* Fe8Ac15CrO32 (R-3m): ML-HSE06 saturation magnetic polarisation Js 0.04 T